Machine-learning estimates, not calculations

| Formula | Space group | System | Theory | Remark | Result |
|---|---|---|---|---|---|
| zincblende CdTe | #216 | Sr on the Cd site adjacent to interstitial H | ML-estimated DFT-HSE06 | shallow levels aren't counted | transition level (+/-) above Ev 1.37 eV |
| fluorite CaF2 | - | Re on the Ca site adjacent to Sc on the Ca site | estimated DFT-HSE06 | shallow levels aren't counted | transition level (4+/3+) above Ev 2.29 eV |
| wurtzite GaN | #186 | Li on the Ga site adjacent to interstitial Mn | surrogate DFT-HSE06 | shallow levels aren't counted | double donor level (2+/+) above Ev 0.39 eV |
| 4H-SiC | - | Cl on the C site adjacent to F on the C site | ML-DFT-HSE06 | shallow levels aren't counted | transition level (4+/3+) above Ev 1.18 eV |
| wurtzite ZnO | #186 | Be on the Zn site adjacent to interstitial F | ML-DFT-HSE06 | shallow levels aren't counted | donor level (+/0) above Ev 0.38 eV |
| monoclinic HfO2 | P21/c | vacancy of O next to interstitial Mn | ML-predicted DFT-HSE06 | shallow levels aren't counted | triple acceptor level (2-/3-) above Ev 5.59 eV |
| rhombohedral LaAlO3 | R-3c | Br on O's site next to interstitial Ni | surrogate DFT-HSE06 | shallow levels aren't counted | double donor level (2+/+) above Ev 3.26 eV |
| zincblende ZnS | #216 | Be on the Zn site adjacent to a Zn vacancy defect | surrogate DFT-HSE06 | shallow levels aren't counted | donor level (+/0) above Ev 0.25 eV |
| h-BN | P63/mmc | Si on B's site next to Zr on B's site | surrogate DFT-HSE06 | shallow levels aren't counted | double donor level (2+/+) above Ev 2.32 eV |
| argutite (GeO2) | - | Ga on the O site adjacent to Zr on the Ge site | ML-estimated DFT-HSE06 | shallow levels aren't counted | transition level (5+/3+) above Ev 1.06 eV |
| sphalerite ZnTe | - | Cl on the Te site adjacent to Ge on the Zn site | surrogate DFT-HSE06 | shallow levels aren't counted | transition level (+/-) above Ev 1.78 eV |
| diamond cubic Si | - | substitutional Pd atom adjacent to interstitial F | ML-predicted DFT-HSE06 | shallow levels aren't counted | acceptor level (0/-) above Ev 0.87 eV |